Estimates, from a fitted model

# ML-estimated average volume per atom [Å³]; ML-estimated Debye characteristic temperature [kelvin]
K6BaO4 = 21.6 273
Zn2WSeO7 (P21) = 13.71 289
Cd3Sr0.18B2.82F2 = 13.74 301
Si9F8 = 16.68 356
Dy2Sc2Ag2Br8O27 = 15.26 266
CaRu2Sb0.1P1.9 = 16.10 393
K3La2C3O9F3 = 14.63 364
Y6Sn8Cl32O = 26.4 186
BaSrCaSO6 = 14.33 407
Na0.47Bi0.47Ba0.06Hf0.99Al0.01O3 (R3c) = 13.22 391
Cs2LaO3 = 23.5 208
Y3Dy2Be26As3Pd3 = 12.08 561
Na2Ge2O7Mn8H6 = 11.73 398
SrGe2N2O2 = 14.29 425
Mo2CCl8 = 24.6 180
Sr4AgAuO6 = 15.62 319
CdH10S2As4O8 = 12.30 251
Bi1.92Ce0.08Te1.8384S1.1306I0.01 = 30.9 166
Bi2P3S9 = 23.7 208
Cu2Re3Se6 = 20.1 189
CuPb = 20.3 176
Br2C4Hg2NiO4 = 20.2 166
K2Bi2S3O9F2 = 15.55 266
BaAg9As5H2S17 = 21.9 187